Output of a DFT surrogate for real and hypothetical materials (not calculations):

PoTe3PbW3O12 (space group P-43m, #215) / ML-r2SCAN+rVV10 / bulk modulus B 80 GPa